Surrogate-model predictions for possibly hypothetical materials (not simulated directly).

When Ni2Ti3Zn(PO4)6 [P1] is calculated with ML-r²SCAN+U, the Debye temperature TD is 606 K.